# Machine-learning estimates for possibly hypothetical materials

ML-DFT (r2SCAN) gives RbFe2(BO3)F2 in P3 an electronic permittivity by r2SCAN of 2.84.
ML-hybrid DFT (HSE06) gives AgGeInSe4 in I-4 an electronic permittivity of 6.92.
ML-DFT (r2SCAN) gives Ge4In3N9Zn in C2 an electronic permittivity by r2SCAN of 6.15.
ML-hybrid DFT (HSE06) gives Pb2Ta2O7 (lead pyrotantalate) in C2/m an electronic permittivity of 4.25.
ML-DFT (r2SCAN) predicts that Al16O23 in P1 has an electronic permittivity by r2SCAN of 3.12.
ML-hybrid DFT (HSE06) predicts that O5Sr2W in C2/c has an electronic permittivity of 3.88.
ML-r2SCAN0 gives MgOSrTe in P3m1 an electronic permittivity of 4.37.
ML-DFT (r2SCAN) gives BaCaO7V2 in Pnma an electronic permittivity by r2SCAN of 3.42.